Machine-learning estimates (not calculations)

We ran ML-r2SCAN and r2SCAN+rVV10 on Tl2HgS4 (I-4) and found that its ion-clamped dielectric constant is 8.4.
When beta-alumina-type KGa11O17 is calculated with ML-DFT (r2SCAN), the ion-clamped dielectric constant is 3.56.
When MgHg2O2S (Cmc2_1) is calculated with ML-r2SCAN and r2SCAN+rVV10, the ion-clamped dielectric constant is 6.36.
We ran ML-DFT (r2SCAN) on Mn3Zn9Te4Se8 (P6_3/mcm) and found that its ion-clamped dielectric constant (r²SCAN) is 7.37.
We ran ML-DFT (r2SCAN) on Sr4Mg3CuSi8O24 (Pnma) and found that its ion-clamped dielectric constant is 2.81.
When LaAgTa2O7 (I-4m2) is calculated with ML-hybrid DFT (HSE06), the ion-clamped dielectric constant is 4.21.
We ran ML-hybrid DFT (HSE06) on MgZnSeS (P3m1) and found that its ion-clamped dielectric constant is 4.78.
When barium nickel fluoride (Cc) is calculated with ML-PBEsol+U, the ion-clamped dielectric constant is 2.67.
When Rb2HfO3 (Cmc2_1) is calculated with ML-DFT (r2SCAN), the ion-clamped dielectric constant (r²SCAN) is 2.88.
When CsLi2ICl2 (P21/m) is calculated with ML-r2SCAN and r2SCAN+rVV10, the ion-clamped dielectric constant is 2.72.
When Ca3V2O3S4 (P6_3) is calculated with ML-r2SCAN+U and HSE06, the ion-clamped dielectric constant is 5.23.
When barium metaniobate (C2/m) is calculated with ML-DFT (r2SCAN), the ion-clamped dielectric constant is 3.91.